Machine-learning estimates, not calculations

Q: What does ML-HSE06 give for substitutional Zr on the Ge sublattice next to a K atom at an interstitial site in rutile GeO2?
A: The reaction energy gain for Zr_Ge(0) + K_i(+1) → Zr_Ge–K_i(+1) is 0.13 eV.

Task: estimate the ML-HSE06 result for the complex formed by an interstitial vanadium atom and Zn at the Ga position in monoclinic gallia (remark: shallow levels aren't counted).
Answer: double donor level (+2/+1) above Ev 2.48 eV